Predictions of a model fitted to DFT for real and hypothetical materials (not simulated directly):

ScB₂ on top of GaP (100); ML-r2SCAN meta-GGA; energy per unit interface area: 0.73 J/m^2
ScGe on ZnS(001); ML-r2SCAN meta-GGA; energy per unit interface area: -1.00 J/m^2
RhGa on Cd2SeTe(001); ML-r2SCAN meta-GGA; energy per unit interface area: 0.93 J/m^2
MgCu₂ on top of GaAs (110); ML-r2SCAN meta-GGA; energy per unit interface area: 0.59 J/m^2
TaS₂ on top of Si (110); ML-r2SCAN meta-GGA; energy per unit interface area: 0.59 J/m^2
Pd₃B on top of ZnSe (001); ML-r2SCAN meta-GGA; energy per unit interface area: 0.92 J/m^2
PdZn on ZnO(0001); ML-r2SCAN meta-GGA; energy per unit interface area: 1.36 J/m^2
LaPd3 on InAlP2(001); ML-r2SCAN meta-GGA; energy per unit interface area: -0.09 J/m^2
Zr₂Ag on top of Si (111); ML-r2SCAN meta-GGA; energy per unit interface area: -0.96 J/m^2
YB₂ on top of AlP (110); ML-r2SCAN meta-GGA; energy per unit interface area: 0.79 J/m^2
ZrGe₂ on top of α-Ga₂O₃ (0001); ML-r2SCAN meta-GGA; energy per unit interface area: -2.38 J/m^2
HfPt₃ on top of GaSb (110); ML-r2SCAN meta-GGA; energy per unit interface area: 0.82 J/m^2
HfSi2 on c-BN(001); ML-r2SCAN meta-GGA; energy per unit interface area: 2.50 J/m^2
TiP on top of c-BN (110); ML-r2SCAN meta-GGA; energy per unit interface area: 3.41 J/m^2
TiNi₃ on top of ZnO (10-10); ML-r2SCAN meta-GGA; energy per unit interface area: 0.38 J/m^2
LuSi on top of CdZnTe₂ (110); ML-r2SCAN meta-GGA; energy per unit interface area: 0.13 J/m^2
TiZn₂ on top of 4H-SiC (000-1); ML-r2SCAN meta-GGA; energy per unit interface area: 1.18 J/m^2
IrSi on top of CdSe (0001); ML-r2SCAN meta-GGA; energy per unit interface area: 1.47 J/m^2
ZrIr₃ on top of AlGaN₂ (0001); ML-r2SCAN meta-GGA; energy per unit interface area: 1.50 J/m^2
VRh₃ on top of AlGaN₂ (0001); ML-r2SCAN meta-GGA; energy per unit interface area: 1.60 J/m^2
Pt₃In on top of Cd₂SeTe (001); ML-r2SCAN meta-GGA; energy per unit interface area: 0.68 J/m^2
NbNi₃ on top of Si (100), with C segregation; ML-r2SCAN meta-GGA; energy per unit interface area: 0.37 J/m^2
SnP₃ on top of CdSe (000-1); ML-r2SCAN meta-GGA; energy per unit interface area: 0.51 J/m^2
PdSi on top of β-Ga₂O₃ (010); ML-r2SCAN meta-GGA; energy per unit interface area: 0.76 J/m^2
BaSi₆ on top of GaP (100); ML-r2SCAN meta-GGA; energy per unit interface area: -0.40 J/m^2
Zr3Si2 on In2AsP(001); ML-r2SCAN meta-GGA; energy per unit interface area: -0.17 J/m^2
ZrRuSi on AlN(0001); ML-r2SCAN meta-GGA; energy per unit interface area: 2.03 J/m^2
WB2 on ZnO(000-1); ML-r2SCAN meta-GGA; energy per unit interface area: 0.46 J/m^2
TaB₂ on top of Si (100), with Zn segregation; ML-r2SCAN meta-GGA; energy per unit interface area: 1.34 J/m^2
V on top of GaN (000-1); ML-r2SCAN meta-GGA; energy per unit interface area: -0.64 J/m^2
ScGa2 on Ge(001); ML-r2SCAN meta-GGA; energy per unit interface area: 0.48 J/m^2
TiAl on top of InAlP₂ (001); ML-r2SCAN meta-GGA; energy per unit interface area: 0.06 J/m^2